Machine-learning estimates, not calculations

| compound | method | remark | result |
|---|---|---|---|
| F-43m ZnSe(110) on I4/mmm SnF4(001) | estimated r²SCAN+rVV10 | - | work of separation (WoS) 0.19 J/m2 |
| CuPN2 (101) covered by BeO2H2 (001) | estimated r²SCAN+rVV10 | - | work of separation (WoS) 1.06 J/m2 |
| YB2 (10-11) covered by ScPt (110) | estimated r²SCAN+rVV10 | - | work of separation (WoS) 3.06 J/m2 |
| PdSb2 (111) covered by PrPt2 (111) | estimated r²SCAN+rVV10 | - | work of separation (WoS) 2.79 J/m2 |
| NaCl (110) covered by ZrTe (10-10) | estimated r²SCAN+rVV10 | this method failed a lab check: work of separation | work of separation (WoS) 0.27 J/m2 |
| Ag (111) covered by ScPd3 (111) | estimated r²SCAN+rVV10 | - | work of separation (WoS) 2.92 J/m2 |
| Cmc21 WP2(021) on I4/mcm TiSb2(101) | estimated r²SCAN+rVV10 | - | work of separation (WoS) 1.52 J/m2 |
| TiIr3 (110) covered by Pd (111) | estimated r²SCAN+rVV10 | - | work of separation (WoS) 4.36 J/m2 |
| NbAs2 (10-1) covered by Ti3O (0001) | estimated r²SCAN+rVV10 | - | work of separation (WoS) 3.33 J/m2 |
| Pnma Ni2Si(100) on I4/mmm NbPd3(001) | estimated r²SCAN+rVV10 | - | work of separation (WoS) 4.19 J/m2 |
| P42/mnm CrO2(100) on P21/c Co2Al9(001) | estimated r²SCAN+rVV10 | - | work of separation (WoS) 2.86 J/m2 |
| Hf5Te4 (100) covered by Au (111) | estimated r²SCAN+rVV10 | - | work of separation (WoS) 1.38 J/m2 |
| Sr3V2O8 (01-12) covered by Cu3Au (100) | estimated r²SCAN+rVV10 | this method failed a lab check: work of separation | work of separation (WoS) 0.88 J/m2 |
| I4/mmm Pa(110) on I4/mcm CuAl2(101) | estimated r²SCAN+rVV10 | - | work of separation (WoS) 2.99 J/m2 |
| I-42m Zr3GeO8(001) on I4/mmm Sr4P2O(001) | estimated r²SCAN+rVV10 | - | work of separation (WoS) 1.26 J/m2 |
| Pm-3n V3Sn(111) on Fd-3m NdMg2(111) | estimated r²SCAN+rVV10 | - | work of separation (WoS) 2.86 J/m2 |
| Fm-3m Ni(100) on I4/mcm BaTe2(101) | estimated r²SCAN+rVV10 | this method failed a lab check: work of separation | work of separation (WoS) 2.16 J/m2 |
| TaO2 (110) covered by ScNi2 (110) | estimated r²SCAN+rVV10 | - | work of separation (WoS) 3 J/m2 |
| rhombohedral Al2O3 (11-23) covered by Ti2AlC (0001) | estimated r²SCAN+rVV10 | this method failed a lab check: work of separation | work of separation (WoS) 2.39 J/m2 |
| La2O2Te (101) covered by CdAs2 (100) | estimated r²SCAN+rVV10 | - | work of separation (WoS) 0.61 J/m2 |
| Sb(0001) on CaWO4(112) (scheelite structure) | estimated r²SCAN+rVV10 | this method failed a lab check: a work of adhesion's change between two substrates | interfacial cleavage energy 0.33 J/m2 |
| I4/mmm VNi3(001) on Im-3m V(111) | estimated r²SCAN+rVV10 | - | work of separation (WoS) 5.13 J/m2 |
| PbS (100) covered by Ti4O5 (001) | estimated r²SCAN+rVV10 | this method failed a lab check: work of separation | work of separation (WoS) 1.17 J/m2 |
| Pmmn Cu3Al(021) on P6/mmm YB2(10-10) | estimated r²SCAN+rVV10 | - | work of separation (WoS) 3.49 J/m2 |
| UO3 (100) covered by PtCoO2 (0001) | estimated r²SCAN+rVV10 | this method failed a lab check: work of separation | work of separation (WoS) 2.01 J/m2 |
| Pt3Si (110) covered by Mo5Si3 (110) | estimated r²SCAN+rVV10 | - | work of separation (WoS) 4.12 J/m2 |
| Pm-3m RuAl(100) on Pbca ZnSb(010) | estimated r²SCAN+rVV10 | this method failed a lab check: work of separation | work of separation (WoS) 3.71 J/m2 |
| Y6WO12 (10-11) covered by Cu2GeS3 (010) | estimated r²SCAN+rVV10 | - | work of separation (WoS) 1.12 J/m2 |
| NiGe (101) covered by Be (0001) | estimated r²SCAN+rVV10 | - | work of separation (WoS) 3.13 J/m2 |
| Ag3Sn (001) covered by CaAg (001) | estimated r²SCAN+rVV10 | - | work of separation (WoS) 1.69 J/m2 |
| NiGe (001) covered by Nb3S4 (11-20) | estimated r²SCAN+rVV10 | - | work of separation (WoS) 1.29 J/m2 |
| Pm-3m PrHg(110) on C2/m Ni3Sn4(100) | estimated r²SCAN+rVV10 | - | work of separation (WoS) 2.5 J/m2 |